Rough figures, taken from calculations and perturbed at random

compound & system & method & remark & result \\
\hline
4H-SiC & C on the Si sublattice in the first coordination shell of the O interstitial & approximate HSE06 & C_Si–O_i(+1) can rearrange into a lower defect; C_Si–O_i can rearrange into a lower defect & pair binding energy (C_Si(0) + O_i(+1) → C_Si–O_i(+1)) 1.26 eV \\
α-Al2O3 & complex of a nitrogen atom occupying an oxygen site and the aluminum vacancy & approximate HSE06 & N_O–v_Al(-4) may not be converged; N_O–v_Al can rearrange into a lower defect; v_Al can rearrange into a lower defect & fixed-charge binding energy (q = -4) -1.58 eV \\